amorphous Si22S78 / ML-r2SCAN+D3 (remark: a learned potential made the glass) / E_form: -0.4 eV per atom
a-Sr22.7Si16.6Sc4.4O43.9N12.4 / ML-r2SCAN (remark: a learned potential made the glass) / E_form: -2.8 eV per atom
amorphous gallium-arsenic-tellurium-selenium (5 at.% Ga, 35 at.% As, 28 at.% Te and 32 at.% Se) / ML-r2SCAN+D3 (remark: a learned potential made the glass) / E_form: 0.0 eV per atom
amorphous antimony-tellurium-selenium (22 at.% Sb, 51 at.% Te and 27 at.% Se) / ML-r2SCAN+D3 (remark: a learned potential made the glass) / E_form: 0.0 eV per atom
a-Al32.4Y7.6O60 / ML-r2SCAN (remark: a learned potential made the glass) / E_form: -3.3 eV per atom
amorphous gallium-antimony-tellurium-selenium (27 at.% Ga, 18 at.% Sb, 30 at.% Te and 25 at.% Se) / ML-r2SCAN+D3 (remark: a learned potential made the glass) / E_form: -0.3 eV per atom
amorphous germanium-antimony-tellurium-selenium (14 at.% Ge, 24 at.% Sb, 31 at.% Te and 31 at.% Se) / ML-r2SCAN+D3 (remark: a learned potential made the glass) / E_form: -0.1 eV per atom
amorphous Si66Sr19Al15 oxynitride with 18% N / ML-r2SCAN (remark: a learned potential made the glass) / E_form: -2.7 eV per atom
a-Al23.2Mg23.2O44.4N9.1 / ML-r2SCAN (remark: a learned potential made the glass) / E_form: -2.6 eV per atom
a-Si23.1Ta7.2Sc2.3O67.5 / ML-r2SCAN (remark: a learned potential made the glass) / E_form: -3.0 eV per atom
amorphous Al57Si30Ti13 oxide / ML-r2SCAN (remark: a learned potential made the glass) / E_form: -3.1 eV per atom
a-Ge35.2O53.8N11 / ML-r2SCAN (remark: a learned potential made the glass) / E_form: -1.8 eV per atom
a-Si30.7Ti6.7O38.2N24.4 / ML-r2SCAN (remark: a learned potential made the glass) / E_form: -2.1 eV per atom
amorphous germanium-arsenic-selenium (30 at.% Ge, 22 at.% As and 48 at.% Se) / ML-r2SCAN+D3 (remark: a learned potential made the glass) / E_form: -0.1 eV per atom
a-Al15.2Si11Ta8.3O65.5 / ML-r2SCAN (remark: a learned potential made the glass) / E_form: -3.0 eV per atom
a-Si24.6Y11.6O58N5.7 / ML-r2SCAN (remark: a learned potential made the glass) / E_form: -3.0 eV per atom
a-Si19.3La13.9Ti2.5O64.3 / ML-r2SCAN (remark: a learned potential made the glass) / E_form: -3.3 eV per atom
amorphous Mg62As38 oxide / ML-r2SCAN (remark: a learned potential made the glass) / E_form: -2.5 eV per atom
a-Ge27Mg9.5O63.5 / ML-r2SCAN (remark: a learned potential made the glass) / E_form: -2.3 eV per atom
a-La24.1Si16.1O42.4N17.3 / ML-r2SCAN (remark: a learned potential made the glass) / E_form: -2.8 eV per atom
a-Si24.1Mg5.7Ti4.3La1.4O64.5 / ML-r2SCAN (remark: a learned potential made the glass) / E_form: -3.0 eV per atom
amorphous gallium-germanium-tellurium (8 at.% Ga, 18 at.% Ge and 74 at.% Te) / ML-r2SCAN+D3 (remark: a learned potential made the glass) / E_form: 0.0 eV per atom
amorphous As93Ti7 oxide / ML-r2SCAN (remark: a learned potential made the glass) / E_form: -1.9 eV per atom
amorphous germanium-arsenic-sulfur (14 at.% Ge, 12 at.% As and 74 at.% S) / ML-r2SCAN+D3 (remark: a learned potential made the glass) / E_form: -0.1 eV per atom
a-Ga20.8Sc14.4Y3.6Al1.2O60 / ML-r2SCAN (remark: a learned potential made the glass) / E_form: -2.9 eV per atom
amorphous Si64Al21Ta15 oxynitride with 32% N / ML-r2SCAN (remark: a learned potential made the glass) / E_form: -2.3 eV per atom
a-Si21.9Al14.7Sc3.2O39.1N21.1 / ML-r2SCAN (remark: a learned potential made the glass) / E_form: -2.3 eV per atom
amorphous gallium-silicon-selenium (5 at.% Ga, 15 at.% Si and 80 at.% Se) / ML-r2SCAN+D3 (remark: a learned potential made the glass) / E_form: -0.2 eV per atom
a-Si19.8La11.5Sc8.3O42.9N17.5 / ML-r2SCAN (remark: a learned potential made the glass) / E_form: -2.8 eV per atom
a-Ta17.9Si12.4O69.7 / ML-r2SCAN (remark: a learned potential made the glass) / E_form: -2.9 eV per atom
a-Si16.7W9.6Sc4.6O69.1 / ML-r2SCAN (remark: a learned potential made the glass) / E_form: -2.8 eV per atom
amorphous arsenic-antimony-selenium (17 at.% As, 17 at.% Sb and 66 at.% Se) / ML-r2SCAN+D3 (remark: a learned potential made the glass) / E_form: -0.1 eV per atom